Values estimated by a neural network for possibly hypothetical materials (not first-principles results)

Q: What does ML-r2SCAN give for V2IrPd8 (R3)?
A: The plasma frequency is 2.63 eV.

Q: What does ML-r2SCAN give for Rh and Pu on each other's sites in PuRh2 (I4/mmm) (charge: 0)?
A: The energy to exchange two nearby atoms is 2.76 eV.

Task: estimate the ML-r2SCAN result for NdCrVO (P4/nmm).
Answer: shear modulus 56 GPa

Q: What does ML-r²SCAN+rVV10 give for PbF2 (111) with a Zr (0001) overlayer (remark: this method failed a lab check)?
A: The work of separation is 2.39 J/m².

Q: What does ML-r²SCAN+rVV10 give for the KYS2 (10-14)/BaO2 (001) interface (remark: this method failed a lab check)?
A: The work of separation is 0.57 J/m².

Task: estimate the ML-r²SCAN+rVV10 result for Cs2SnI5Cl (P-1).
Answer: electron effective mass 0.46 electron masses

Task: estimate the ML-HSE06 result for interstitial H in TeSe2 (R-3m) (remark: further charges may be stable).
Answer: transition level above valence band (+1/0) 0.37 eV

Task: estimate the ML-r2SCAN result for amorphous Mg17.4Al15.8Ta7.3O59.4 (remark: a learned potential made the glass).
Answer: estimated gap with tail states 4.00 eV

Task: estimate the ML-r2SCAN result for SrCuSF (P4/nmm).
Answer: static dielectric constant 12.4

Q: What does ML-r²SCAN+U give for KCuNiF6 (Pnma)?
A: The formation energy is -2.23 eV per atom.

Q: What does ML-r²SCAN+U and HSE06 give for LiCeTiO4 (P21/c)?
A: The static dielectric constant is 29.9.

Q: What does ML-r²SCAN with HSE06 band edges give for Dy on Mg's site in MgBe2S3 (Cc) (remark: further charges may be stable; 4f levels left out)?
A: The transition level above valence band (+1/0) is 3.50 eV.

Task: estimate the ML-r2SCAN result for Mn solute in Pt at 600 K.
Answer: free energy of segregation to grain boundaries 0.09 eV

Task: estimate the ML-r²SCAN+rVV10 result for NaTl(AsO3)4 (P-1).
Answer: hole mass 7.6 m_e

Task: estimate the ML-r²SCAN+rVV10 with HSE06 band edges result for a TiSi2 (010) (Cmcm)/monoclinic HfO2 (10-1) Schottky contact, coincidence cell 2 (remark: this method failed a lab check).
Answer: electron barrier 1.49 eV

Task: estimate the ML-r2SCAN result for Hg5In2S8 (C2).
Answer: estimated band gap 0.78 eV

Task: estimate the ML-r2SCAN result for Mg2Ga2PN5 (Cmc21).
Answer: static dielectric constant 9.4

Q: What does ML-HSE06 give for Bi2TeS2 (R-3m)?
A: The estimated band gap is 1.40 eV.

Q: What does ML-r2SCAN give for amorphous SiO2/HfO2 with an oxide layer of 50% Mo and 50% V (remark: a learned potential made the glass; this method failed a lab check; the HfO2 is largely crystalline)?
A: The threshold shift is -0.246 V.

Task: estimate the ML-DD-RSH-CAM result for antisite Se on the Cd sublattice in ordered Cd0.25Zn0.75Se (Amm2) (remark: further charges may be stable).
Answer: transition level above valence band (0/-1) 2.04 eV

Q: What does ML-r²SCAN+U give for NiMnSbO6 (P-31c)?
A: The estimated band gap is 0.00 eV.

Task: estimate the ML-HSE06 result for Cl on O's site in AgNb3O8 (Ibam) (remark: further charges may be stable).
Answer: transition level above valence band (+1/0) 2.69 eV

Task: estimate the ML-r2SCAN result for YIrAl4 (Pmma).
Answer: bulk modulus 109 GPa

Q: What does ML-r²SCAN+rVV10 with HSE06 band edges give for F-43m CuBr(110) on Pnma CaTiO3(010), fit 4?
A: The valence offset (film less substrate) is 2.24 eV.